Within ML-r2SCAN with hybrid band edges, amorphous Nb0.7Si0.3O2.01N0.22 on GaN (remark: a learned potential made the glass; this method failed a lab check) is found to have a barrier height for electrons going from GaN to Nb0.7Si0.3O2.01N0.22 of 0.87 eV. the Tm0.9Nb0.1O1.6/4H-SiC insulator-semiconductor interface was studied in ML-r2SCAN with hybrid band edges (remark: a learned potential made the glass; this method failed a lab check; 4f levels left out), where its barrier height for electrons going from 4H-SiC to Tm0.9Nb0.1O1.6 equals 0.06 eV. the Sc0.8Er0.2O1.5/gallium nitride insulator-semiconductor interface was studied in ML-r2SCAN with hybrid band edges (remark: a learned potential made the glass; this method failed a lab check; 4f levels left out), where its barrier height for electrons going from GaN to Sc0.8Er0.2O1.5 equals 1.64 eV. Within ML-r2SCAN with hybrid band edges, amorphous Ti1O1.45N0.36 on monolayer MoTe2 (remark: a learned potential made the glass; this method failed a lab check) is found to have a barrier height for electrons going from MoTe2 to Ti1O1.45N0.36 of -0.15 eV. the Hf0.7Al0.3S1.85/SiGe insulator-semiconductor interface was studied in ML-r2SCAN with hybrid band edges (remark: a learned potential made the glass; this method failed a lab check), where its barrier height for electrons going from SiGe to Hf0.7Al0.3S1.85 equals 1.22 eV. Within ML-r2SCAN with hybrid band edges, amorphous Ge0.7Al0.3O1.13N0.48 on InAlAs2 (remark: a learned potential made the glass; this method failed a lab check) is found to have a barrier height for electrons going from InAlAs2 to Ge0.7Al0.3O1.13N0.48 of 0.67 eV. the Ga2Sn2O7/gallium nitride insulator-semiconductor interface was studied in ML-r2SCAN with hybrid band edges (remark: a learned potential made the glass; this method failed a lab check), where its barrier height for electrons going from GaN to Ga2Sn2O7 equals -0.77 eV. amorphous Sc0.6Ho0.4O1.5 on GaN was studied in ML-r2SCAN with hybrid band edges (remark: a learned potential made the glass; this method failed a lab check; 4f levels left out), where its barrier height for electrons going from GaN to Sc0.6Ho0.4O1.5 equals 1.58 eV. Within ML-r2SCAN with hybrid band edges, the Sc0.6Sn0.4O1.7/4H-SiC insulator-semiconductor interface (remark: a learned potential made the glass; this method failed a lab check) is found to have a barrier height for electrons going from 4H-SiC to Sc0.6Sn0.4O1.7 of -0.60 eV. amorphous Zr0.9Ta0.1O2.05 on 4H-SiC was studied in ML-r2SCAN with hybrid band edges (remark: a learned potential made the glass; this method failed a lab check), where its barrier height for electrons going from 4H-SiC to Zr0.9Ta0.1O2.05 equals 0.30 eV. Within ML-r2SCAN with hybrid band edges, the Si0.9B0.1O0.43N1.01/gallium nitride insulator-semiconductor interface (remark: a learned potential made the glass; this method failed a lab check) is found to have a barrier height for electrons going from GaN to Si0.9B0.1O0.43N1.01 of 2.76 eV. amorphous La0.8P0.2O1.7 on InGaAs2 was studied in ML-r2SCAN with hybrid band edges (remark: a learned potential made the glass; this method failed a lab check), where its barrier height for electrons going from InGaAs2 to La0.8P0.2O1.7 equals 3.30 eV. Within ML-r2SCAN with hybrid band edges, the Al0.7Ca0.3O1.35/indium phosphide insulator-semiconductor interface (remark: a learned potential made the glass; this method failed a lab check) is found to have a barrier height for electrons going from InP to Al0.7Ca0.3O1.35 of 2.81 eV. the Ti0.6Hf0.4O1.45N0.36/gallium nitride insulator-semiconductor interface was studied in ML-r2SCAN with hybrid band edges (remark: a learned potential made the glass; this method failed a lab check), where its barrier height for electrons going from GaN to Ti0.6Hf0.4O1.45N0.36 equals 0.46 eV. amorphous Al0.8Ge0.2O1.6 on monolayer WSe2 was studied in ML-r2SCAN with hybrid band edges (remark: a learned potential made the glass; this method failed a lab check), where its barrier height for electrons going from WSe2 to Al0.8Ge0.2O1.6 equals 0.78 eV. Within ML-r2SCAN with hybrid band edges, amorphous Ti2Y2O7 on GaN (remark: a learned potential made the glass; this method failed a lab check) is found to have a barrier height for electrons going from GaN to Ti2Y2O7 of 1.06 eV. the Hf0.8Y0.2O1.9/molybdenum ditelluride monolayer insulator-semiconductor interface was studied in ML-r2SCAN with hybrid band edges (remark: a learned potential made the glass; this method failed a lab check), where its barrier height for electrons going from MoTe2 to Hf0.8Y0.2O1.9 equals 2.01 eV. amorphous LaLuO3 on GaN was studied in ML-r2SCAN with hybrid band edges (remark: a learned potential made the glass; this method failed a lab check), where its barrier height for electrons going from GaN to LaLuO3 equals 1.59 eV. Within ML-r2SCAN with hybrid band edges, the Al0.8B0.2O0.6N0.6/InGaSb2 insulator-semiconductor interface (remark: a learned potential made the glass; this method failed a lab check) is found to have a barrier height for electrons going from InGaSb2 to Al0.8B0.2O0.6N0.6 of 2.86 eV. the Ga0.8Sc0.2O1.5/molybdenum ditelluride monolayer insulator-semiconductor interface was studied in ML-r2SCAN with hybrid band edges (remark: a learned potential made the glass; this method failed a lab check), where its barrier height for electrons going from MoTe2 to Ga0.8Sc0.2O1.5 equals 0.20 eV. the Al0.5P0.5O1.45N0.36/tungsten diselenide monolayer insulator-semiconductor interface was studied in ML-r2SCAN with hybrid band edges (remark: a learned potential made the glass; this method failed a lab check), where its barrier height for electrons going from WSe2 to Al0.5P0.5O1.45N0.36 equals 1.84 eV. the Sc0.8Ba0.2O1.4/gallium nitride insulator-semiconductor interface was studied in ML-r2SCAN with hybrid band edges (remark: a learned potential made the glass; this method failed a lab check), where its barrier height for electrons going from GaN to Sc0.8Ba0.2O1.4 equals 1.84 eV. Within ML-r2SCAN with hybrid band edges, amorphous Hf0.7Lu0.3O1.85 on Ge (remark: a learned potential made the glass; this method failed a lab check) is found to have a barrier height for electrons going from Ge to Hf0.7Lu0.3O1.85 of 2.81 eV. the Si0.6Al0.4O1.8/InGaAs2 insulator-semiconductor interface was studied in ML-r2SCAN with hybrid band edges, after melting in r2SCAN (remark: this method failed a lab check), where its barrier height for electrons going from InGaAs2 to Si0.6Al0.4O1.8 equals 4.36 eV.